Estimated by a model fitted to DFT

- 4H-SiC (P63mc), Cl–Ca defect pair (Cl(C)–Ca(C)): surrogate hybrid DFT (HSE06) binding energy (positive if they attract) (Ca_C(0) + Cl_C(+3) → Ca_C–Cl_C(+3)) 0.99 eV